ML-r²SCAN + SOC predicts that CsGeP [P$\bar{6}$m2, #187] has a r2SCAN gap with the coupling of 0.77 eV.
ML-r²SCAN+rVV10 gives Y6PS3Se2 [C2/m] a resistivity times mean free path along worst axis of 26.2 ×10⁻¹⁶ Ω m².